Formula & Space group & Case & Method & Remark & Result \\
\hline
Cs₂SnP₂ & Ibam & - & ML-r²SCAN & - & predicted bandgap 1.67 eV \\
KNbO₃/NaTaO₃ heterojunction, (001) orientation, at the in-plane lattice constant of Ba₀.₅Sr₀.₅Sn₀.₂₅Ge₀.₇₅O₃ & - & - & an ML model of a dielectric-dependent hybrid+SOC & this method failed a lab check & valence band discontinuity ΔE_v (positive if higher in the first layer) 0.27 eV \\
Eu₂FeRu₃Ge₄ & P4̄m2 & - & ML-r²SCAN & - & K_0 105 GPa \\
GeSiSbTeSe glass (atomic ratio Ge:Si:Sb:Te:Se = 24:7:24:20:25) & - & - & an ML model of a learned potential & - & specific mass 5.01 g/cm^3 \\
GaAs (110)/SrCN₂ (112̄0) heterojunction & - & - & ML-r²SCAN+rVV10 with HSE06 band edges & - & valence band discontinuity ΔE_v (positive if higher in the film) 2.27 eV \\
HgCd7Te8 & F-43m & (110) surface, from the bulk band edges & ML-HSE06 & - & ionization potential 5.69 eV \\
SiSbTeSe glass (atomic ratio Si:Sb:Te:Se = 20:6:38:36) & - & - & ML-r²SCAN+D3 & a learned potential made the glass & predicted E_g (without band tails) 1.46 eV \\
Si–La–O glass (21.1 at.% Si, 14.7 at.% La and 64.2 at.% O) & - & - & ML-r²SCAN+rVV10 & a learned potential made the glass & Young's modulus E 74 GPa \\
Ba2Cu7(PaO4)6 & P1 & - & ML-r²SCAN & - & hole effective mass 6.2 m0 \\
InGaP (In content 93.75%)/AlGaSb (Al content 6.25%) heterojunction, (110) orientation, at the in-plane lattice constant of Ge & - & - & ML-HSE06+SOC & this method failed a lab check & conduction band discontinuity ΔE_c (positive if higher in the second layer) 0.09 eV \\
CuRhO₂ (101̄4)/Pb₂O₃ (100) heterojunction & - & - & ML-r²SCAN+rVV10 with HSE06 band edges & - & valence band discontinuity ΔE_v (positive if higher in the film) 0.51 eV \\
GaSb (110)/TaGe₂ interface & - & - & ML-r²SCAN & - & γ_int 1.15 J/m2 \\
Y₄Pd₃Zn & P4/mmm & - & ML-r²SCAN & - & unscreened plasma frequency 5.05 eV \\
Sb₄O₂S₃ & P1̄ & - & ML-r²SCAN+rVV10 & - & predicted bandgap 0.74 eV \\
Y–Zr–In–Hf–O–N glass (25.5 at.% Y, 6.8 at.% Zr, 6 at.% In, 1.6 at.% Hf, 53 at.% O and 7.2 at.% N) & - & - & ML-r²SCAN & a learned potential made the glass & dielectric constant κ (static) 20.3 \\
NdS (100)/YOF (011̄2) & - & - & ML-r²SCAN+rVV10 with HSE06 band edges & this method failed a lab check; 4f levels left out & Φ_Bn 1.13 eV \\
Li₃PaTe₄ & P2/c & - & ML-r²SCAN+rVV10 & - & modulus of elasticity in shear 17.5 GPa \\
Y5W2O12 & C2/m & - & ML-HSE06 & - & predicted bandgap 1.26 eV \\
largely disordered Zn₃Nb on amorphous HfSiO₄ & - & - & ML-r²SCAN & a learned potential made the glass & W_sep (unrelaxed) 1.40 J/m2 \\
Na₂CdF₄ (1 0 0) & Fd3̄m & - & ML-r²SCAN & - & E_surf 0.49 J/m2 \\
amorphous P₀.₆Zr₀.₄S₂.₃ on a 4H-SiC substrate & - & - & ML-r²SCAN with hybrid band edges & a learned potential made the glass; this method failed a lab check & conduction band discontinuity ΔE_c (positive if higher in the insulator) 1.11 eV \\
crystalline OsW on amorphous HfSiO4 with 7 O/nm² between them & - & - & ML-r²SCAN & a learned potential made the glass; this method failed a lab check & WF_eff 5.43 eV \\
CdS₀.₃₇₅Se₀.₅₆₂₅Te₀.₀₆₂₅/CdMgSe (Cd content 62.5%) heterojunction, (001) orientation, at the in-plane lattice constant of InAs & - & - & ML-HSE06+SOC & this method failed a lab check & valence band discontinuity ΔE_v (positive if higher in the first layer) 0.23 eV \\
Th₄C₃ & I4/mmm & neutral V_C, C-rich & ML-r²SCAN & - & ΔE_f 1.44 eV \\